However they are worded, all statements below give machine-learned estimates of the named method's results, not calculations or measurements. Some random noise has been added.

Question: For an overlayer of Ba(110) on TiC(110) with phosphorus impurities at 1.1e15 cm⁻² at the buried interface (remark: this method has passed no lab check, and failed one on pairs that react), what is the relaxed separation work in ML-estimated r²SCAN+rVV10? Answer: 1.7 J/m².
ML-estimated HSE06 association energy (positive means attraction) for neutral pair from neutral constituents for the (Ti_Ge–Al_i) defect complex in α-quartz GeO2 (P3121): about 1.1 eV.
Using ML-estimated HSE06, we find that the pair binding energy (neutral charge states, negative if unbound) for one zinc atom adsorbed on the sheet and one sulfur atom adsorbed on the sheet side by side in MoTe<sub>2</sub> monolayer is about 1.99 eV.
The ML-estimated r²SCAN+rVV10 prediction for the work of separation of ReB<sub>2</sub>(11-20) coated with Sn(100), with 3/4 ML of nitrogen at the boundary (remark: this method has passed no lab check, and failed one on pairs that react) is about 1.2 J/m².
What does ML-estimated r²SCAN+rVV10 give for the relaxed separation work of a layer of Co(0001) on a substrate of La<sub>2</sub>SiO<sub>5</sub>(100) with an amount of silicon equivalent to 0.15 ML sandwiched between them (remark: this method failed a lab check: a work of adhesion's change between two substrates)? 1.3 J/m².
For the separation energy per unit area (after relaxation, impurity kept on the side that minimizes the energy) for Co(0001) on tetragonal zirconia-structured HfO<sub>2</sub>(001) with manganese at an areal density of 10.2 nm^-2 where the two meet (remark: this method failed a lab check: a work of adhesion's change between two substrates), the ML-estimated r²SCAN+rVV10 value is about 1.5 J/m².
ML-estimated r²SCAN+rVV10 impurity-modified work of separation for the Pt(111)-on-MgGa<sub>2</sub>O<sub>4</sub>(001) interface carrying boron at 1/4 monolayer coverage (remark: this method failed a lab check: a work of adhesion's change between two substrates): 1.64 J/m².
The segregation energy per atom (most stable interface position minus a position inside the semiconductor) that ML-estimated r2SCAN assigns to phosphorus on the Si sublattice at an interface site in the V<sub>3</sub>Ge/SiGe(110) stack (remark: an idealized interface) is about -1.58 eV.
Method: ML-estimated HSE06; property: binding energy (positive if they attract) (between neutral defects); structure: a La–Ru defect pair (La_Mo–Ru_i) in molybdenite (MoS2) (P6_3/mmc); value: 1.5 eV.
If ML-estimated HSE06 is used for Cl on Si's site next to Mn on Si's site in diamond cubic Si (Fd-3m), the resulting binding energy (positive if they attract) (between neutral defects) is about 2.29 eV.
The table lists the ML-estimated HSE06 binding energy of the complex (neutral defects, energy cost of separating the pair) for a Be_Sn-As_O pair in α-tin monoxide (P4/nmm, No. 129) as 0.7 eV.
When Ca on B's site next to vanadium on B's site in h-BN (P63/mmc) is treated with ML-estimated HSE06, the association energy (neutral pair from neutral constituents, positive means attraction) is 5.14 eV.
For an interface between CaAl<sub>2</sub> and Si(100) containing manganese at an interstitial site (remark: an idealized interface), the bulk-to-interface segregation energy expected from ML-estimated r2SCAN is -1.1 eV.
Here the separation energy per unit area (after relaxation, impurity kept on the side that minimizes the energy) for Nb(110) on Nb<sub>2</sub>O<sub>5</sub>(111) with 0.62 ML of chromium where the two meet (remark: this method failed a lab check: a work of adhesion's change between two substrates) is given by ML-estimated r²SCAN+rVV10 as about 2.3 J/m².
Here the pair binding energy (> 0 is attractive) for neutral defects for Ti on W's site next to interstitial O in 2H-WS2 (P63/mmc) is given by ML-estimated HSE06 as about 0.7 eV.
For Ni(111) in contact with LiTaO<sub>3</sub>(11-20) across an interface containing 11.1 atoms of hydrogen per square nanometre (remark: not checked against measurements), the ML-estimated r2SCAN relaxed adhesion energy (work per area to split the interface, minimized over which surface keeps the impurity) is 0.3 J/m².
